crystal & space group & system & method & remark & result \\
\hline
a-Ge$_{67}$Se$_{18}$S$_{11}$Si$_4$ & - & - & ML-HSE06 hybrid DFT & a learned potential made the glass & estimated bandgap without tail states 1.6 eV \\
In$_2$S$_5$ homobilayer & - & - & ML-r2SCAN+rVV10 & this method failed a lab check & work of adhesion 0.38 J m-2 \\
beryllium telluride (110) covered by ScPt & - & - & ML-r2SCAN meta-GGA & - & interfacial energy 0.1 J m-2 \\
orthorhombic AgZnGaTe$_3$ & C222$_1$ & temp. 300 K & ML-r2SCAN meta-GGA & - & k$_L$ (no isotope scattering) 2.7 W m-1 K-1 \\
Cs3SrBr5 & Pnma & - & ML-r2SCAN+rVV10 & - & heat of formation -2.2 eV atom⁻¹ \\
orthorhombic Ca$_2$Ge$_2$Bi & Cmmm & - & ML-r2SCAN+rVV10 & - & estimated band gap E$_g$ 0.0 eV \\
tetragonal MnCoSi$_4$ & I4$_1$/acd & - & ML-r2SCAN meta-GGA & - & α$_V$/3 at 300 K 8 ×10⁻⁶ K⁻¹ \\
Au with N in solid solution (550 K) & - & - & ML-r2SCAN meta-GGA & - & grain-boundary segregation free energy ΔG$_{seg}$ -0.3 eV \\
tetragonal cadmium germanium arsenide (100) deposited on rhombohedral magnesium titanate (01$\bar{1}$2) & - & - & ML-r2SCAN+rVV10 with HSE06 band edges & - & valence band lineup (CdGeAs$_2$ measured from MgTiO$_3$) 3.6 eV \\
LaScO3/Ba0.5Sr0.5TiO3 on KTaO3(001) & - & - & an ML model of a dielectric-dependent hybrid+SOC & this method failed a lab check & conduction band lineup (Ba$_{0.5}$Sr$_{0.5}$TiO$_3$ measured from LaScO$_3$) -2.7 eV \\
Zn0.3125Cd0.6875Se/Zn0.5Mg0.5Se0.4375Te0.5625 on InP(001) & - & - & ML-HSE06+SOC & this method failed a lab check & conduction band lineup (Zn$_{0.5}$Mg$_{0.5}$Se$_{0.4375}$Te$_{0.5625}$ measured from Zn$_{0.3125}$Cd$_{0.6875}$Se) 1.1 eV \\
monoclinic TiO$_3$ & P2$_1$/m & interstitial hydrogen & an ML model of the study of a defect (r2SCAN+rVV10, against HSE06's band edges) & further charges may be stable & defect formation energy (DFE) with E$_F$ at the center of the band gap, under defect-favoring growth conditions 0.3 eV \\
tetragonal NdMgSn & I4/mmm & paired Sn-on-Nd and Nd-on-Sn antisites, charge: 0 & ML-r2SCAN meta-GGA & - & ΔE for site exchange of a nearby atom pair 4.0 eV \\
hexagonal potassium bismuthide (0001) deposited on cubic lead sulfide (100) & - & - & ML-r2SCAN+rVV10 with HSE06 band edges & - & valence band lineup (K$_3$Bi measured from PbS) 0.8 eV \\
cubic sodium fluoride (100) with a cubic TiIr$_3$(100) overlayer & - & - & ML-r2SCAN+rVV10 & this method failed a lab check & interfacial work of separation 0.6 J m-2 \\
(010)-oriented orthorhombic Au$_3$Ge surface & Cmcm & - & ML-RPBE & - & DFT-RPBE adsorption energy E$_{ads}$ of H 0.3 eV \\
cubic ZrAuIn & F$\bar{4}$3m & - & ML-r2SCAN meta-GGA & - & heat of formation -0.6 eV atom⁻¹ \\
cobalt disilicide (111)/ML bismuth oxyiodide contact & - & - & ML-r2SCAN+rVV10 with HSE06 band edges & this method failed a lab check & φ$_{Bn}$ 0.1 eV \\
rhombohedral Ca$_4$SnBi$_4$ & R3m & - & ML-r2SCAN meta-GGA & - & Drude plasma energy ħΩ_p 1.2 eV \\
orthorhombic NaZnPO$_4$ (sodium zinc orthophosphate) & Pna2$_1$ & (010)-oriented surface, from the bulk band edges & ML-HSE06 hybrid DFT & - & ionisation energy 7.9 eV \\
amorphous Ge27Sb10Te51Se12 & - & - & ML-r2SCAN+rVV10 & a learned potential made the glass & E-modulus 21 GPa \\
silicon/a-Ho$_{0.6}$Hf$_{0.4}$O$_{1.7}$ interface & - & - & ML-r2SCAN with hybrid band edges & a learned potential made the glass; this method failed a lab check; 4f levels left out & conduction-edge offset (Ho$_{0.6}$Hf$_{0.4}$O$_{1.7}$ minus Si) 1.6 eV \\
(10$\bar{1}$2)-oriented hexagonal Ru$_3$Re surface & P6$_3$/mmc & - & an ML model of the study of adsorption in HSE06+D4 (starting from r2SCAN's structures) & - & OH adsorption energy (HSE06+D4) -1.1 eV \\
orthorhombic P$_2$W$_2$O$_{11}$ & Imm2 & - & ML-r2SCAN+U & - & heat of formation -2.2 eV atom⁻¹ \\
cubic Tl$_2$TcCl$_6$ & Fm$\bar{3}$m & - & ML-r2SCAN+rVV10 & - & heat of formation -1.2 eV atom⁻¹ \\
rhombohedral GeS$_2$ (germanium disulphide) & R$\bar{3}$m & (0001)-oriented surface & ML-r2SCAN+rVV10 & - & ionisation energy 6.6 eV \\
RhTe2 on 6H-SiC(000-1) & - & - & ML-r2SCAN meta-GGA & - & interfacial energy 1.1 J m-2 \\
silicon/a-Al$_{0.8}$Dy$_{0.2}$O$_{1.5}$ interface & - & - & ML-r2SCAN with hybrid band edges & a learned potential made the glass; this method failed a lab check; 4f levels left out & conduction-edge offset (Al$_{0.8}$Dy$_{0.2}$O$_{1.5}$ minus Si) 1.6 eV \\
aluminum(110)/ML hafnium diselenide contact & - & - & ML-r2SCAN+rVV10 & - & unrelaxed work of separation W$_{sep}$ 0.6 J m-2 \\
orthorhombic Rb$_2$CuTiO$_4$ & Ibam & - & ML-HSE06, on the structure from r2SCAN+U & - & ε$_∞$ 3.2 \\
cubic Ti$_3$Zn$_3$N & Fd$\bar{3}$m & - & ML-HSE06 hybrid DFT & - & estimated band gap E$_g$ 0.0 eV \\
a-Al$_{0.57}$Si$_{0.43}$O$_{1.31}$N$_{0.27}$ & - & - & ML-r2SCAN meta-GGA & a learned potential made the glass & energy of formation per atom -2.7 eV atom⁻¹ \\